crystal	symmetry	functional	resistivity ρ at 300 K [μΩ cm]
Sc3Ag3Au2	P-62m	ML-DFT-PBEsol	31.6
Sc4Mn3Si2IrPt6	Pnma	ML-DFT (r2SCAN)	70
Fr3Ba2	P42/mnm	ML-DFT (r2SCAN)	45.6
Ho2In3Pb3	I-4	ML-DFT (r2SCAN)	45.1
Ca12Ni6In	Im-3	ML-DFT (r2SCAN)	50
Ca5Be2Co3Si5	Cm	ML-DFT (r2SCAN)	57
LaMnNi2	P2/c	ML-DFT (r2SCAN)	62
Ga3Fe3CuF	P63/mmc	ML-DFT (r2SCAN)	56